GdLa₃O₆ [Pnc2] / ML-HSE06, on the structure from r2SCAN / electronic permittivity: 3.91
Tm₂O₂(GeN₂) [P3̄m1] / ML-DFT-r2SCAN / static permittivity: 15.1
C7H2BrCl2N [P21/c], (104) surface / ML-r2SCAN+rVV10 / surface energy: 0.14 J/m2
Pnnm Zr2Se(100) on I41/a ZrGeO4(103), fit 3 / ML-r2SCAN+rVV10 with HSE06 band edges (remark: this method failed a lab check) / electron barrier: 1.44 eV